Estimates, from a fitted model

Columns: ML-estimated band gap [electron volts]; ML-estimated linear coefficient of thermal expansion [10⁻⁶/K]; ML-estimated enthalpy of formation [eV/atom]
Cs6CdGeSe2S4: 2.86, 26.5, -1.25
RuTe1.99Se0.01: 0.35, 9.0, -0.41
Li2C0.95B0.05O3 (space group C2/c, #15): 7.29, 25.9, -2.12
ZnTe4B2: 1.88, 9.6, -0.11
Cu0.87Ag0.13In5S8: 1.36, 10.3, -0.69
Mn0.3Zn0.7SiN2: 3.94, 3.9, -1.01
Br6PtRb2: 1.81, 42.4, -1.19
RuSe0.82S1.18: 1.18, 7.9, -0.64
Pb0.03Cd0.97I2: 3.35, 25.8, -0.69
In2CuK0.05Ag0.95Se4: 1.10, 6.6, -0.49
NaLi7P4O14: 7.68, 20.0, -2.64
Tb2Ba0.08Cd0.92S4: 2.44, 7.9, -1.93
Sb0.23Bi0.77SeI: 1.35, 22.9, -0.34
Al0.92In0.08N: 5.14, 4.2, -1.50
KInSn2Se6: 1.82, 16.1, -0.66
SN2: 4.19, 37.0, 0.67
SbTeBr: 1.35, 24.4, -0.33
MgSeO4: 5.28, 12.5, -1.67
CsLaSiSe4: 3.04, 19.2, -1.52
KSr2F5: 10.31, 23.2, -3.89
Li0.1Ni0.9O: 3.82, 12.4, -1.33
Ca2Ge2MnOS6: 3.10, 9.7, -1.40
Si0.46Sn0.54O2: 4.86, 4.4, -2.46
MnCoPO4: 3.99, 9.5, -2.16
Si0.68Ge0.32: 1.02, 3.5, -0.06
Sr2Ni0.97Cu0.03WO6: 3.06, 10.5, -2.62
RbYCdSe3: 2.53, 18.4, -1.55
ZnW0.35Mo0.65O4 (space group P2/c, #13): 3.15, 9.9, -2.01
Cs2ZrTe3: 1.36, 27.4, -1.23
Sn0.69Ge0.31S: 1.29, 13.7, -0.49
HoAsTe: 0.58, 13.3, -1.29
Cs2Ga2SnS6 (space group Fdd2): 2.93, 19.0, -1.08